Surrogate-model predictions

- CaF2 in Fm-3m, Sn_Ca-Y_Ca pair: surrogate HSE06 (remark: shallow levels aren't counted) ε(+1/-1) measured down from the conduction band edge 1.63 eV
- 4H-SiC, fluorine at a carbon site beside boron at a carbon site: ML-HSE06 neutral binding energy 3.26 eV